Surrogate-model predictions

Compound; Method; Remark; Work of separation [J/m²]
Ti5Si4(001) covered by ZrIr3(111); estimated r2SCAN+rVV10; -; 4.36
germanium selenide (100) covered by copper gallium oxide (01-12); estimated r2SCAN+rVV10; -; 0.53
magnesium(10-10) covered by niobium diarsenide (20-1); estimated r2SCAN+rVV10; -; 1.98
I4/m Nb4N5(001) on P3221 CaIr2P2(10-10); estimated r2SCAN+rVV10; this method failed a lab check: work of separation; 1.9
V3B4(001) covered by Sc3InN(100); estimated r2SCAN+rVV10; -; 2.78
titanium(0001) bonded to WSi-terminated pentatungsten trisilicide (110); estimated r2SCAN+rVV10; this method has passed no lab check, and failed one on pairs that react; 5.01
sodium(110) bonded to V-terminated trivanadium silicide (111); estimated r2SCAN+rVV10; this method has passed no lab check, and failed one on pairs that react; 1.3
ruthenium diarsenide (010) covered by thorium(100); estimated r2SCAN+rVV10; this method failed a lab check: work of separation; 2.67
ScAuSn(110) covered by erbium(0001); estimated r2SCAN+rVV10; this method failed a lab check: work of separation; 2.79
R-3m MgAl2Se4(0001) on Fm-3m Rb2O(100); estimated r2SCAN+rVV10; -; 0.25
dysprosium dihydride (111) covered by tin(110); estimated r2SCAN+rVV10; -; 1.3
aluminum(100) covered by PtCoO2(01-12); estimated r2SCAN+rVV10; -; 2.97
platinum(110) covered by tantalum diarsenide (20-1); estimated r2SCAN+rVV10; -; 3.25
RuAl(110) on ZrSi(210) (FeB structure); estimated r2SCAN+rVV10; this method has passed no lab check, and failed one on pairs that react; 3.67
FeNi(001) covered by LuRh2(100); estimated r2SCAN+rVV10; -; 4.09
PtCoO2(0001) covered by Ti2AlN(0001); estimated r2SCAN+rVV10; -; 7.97
Fm-3m Co2MnSn(100) on I-42d MgSiAs2(101); estimated r2SCAN+rVV10; this method failed a lab check: work of separation; 2.5
lithium bromide (100) covered by ruthenium(10-10); estimated r2SCAN+rVV10; this method failed a lab check: work of separation; 0.77
cubic strontium zirconate (100) covered by magnesium sulfide (100); estimated r2SCAN+rVV10; -; 0.94
strontium zinc oxide (100) covered by bcc tungsten(110); estimated r2SCAN+rVV10; this method failed a lab check: work of separation; 1.75
PrMg2(100) covered by gold(100); estimated r2SCAN+rVV10; -; 2.97
hexagonal cobalt(10-11) covered by SrSn(001); estimated r2SCAN+rVV10; -; 1.9
Immm Na2PtO2(011) on P-3m1 SnS2(0001); estimated r2SCAN+rVV10; -; 0.59
Pd3Sn(111) covered by SrMg(100); estimated r2SCAN+rVV10; -; 2.23